Estimates, from a fitted model

Columns: ML-estimated E_g [eV]; ML-estimated Debye temperature θ_D [K]
Te0.89Se0.11: 0.49 152
HfSeO: 2.48 312
ZnGa2GeSe6: 2.30 242
KDyAs2O7: 4.88 332
RbReMoO6: 1.22 293
TlI3 (R-3): 1.42 93.6
VCuS: 0.81 336
LaGa3B4O12: 5.97 544
Gd3BS0.95Se0.05O9: 5.96 399
Al0.51Ga0.49N (P63mc): 4.56 751
CaPrGaO4: 4.84 470
Na7Ga3S8: 3.43 279
CrH6N2O9 (P21/c): 3.36 337
RbHgAsS3: 2.32 156
Ga1.61Sb0.39Te0.03: 0.74 226
Cu6Ge5.76C0.24O24H12: 3.69 420
In0.9Al0.1N: 1.30 407
C0.72Si0.28 (Fd-3m): 3.19 1314
AgFe5O8 (C2/m): 1.85 475
Nd4InBiS9 (P41212): 1.76 261
Er2Al4O9: 6.51 651
MnCrPS6 (P42nm): 1.48 291
Ga2S2Se: 2.77 273
SrScPbF9: 4.78 278
Al0.9Ga0.1Sb0.29As0.71: 1.72 350
Sn0.3Ti0.7O2: 3.23 685
RbCr5Te0.5S7.5 (C2/m): 0.98 326
Cs2LiLaCl6: 7.42 187
Ag2H3C2P4SCl: 2.47 207
Cu2PbSe2: 0.75 182
CrGe2: 0.36 467
Al4PtC4: 1.59 600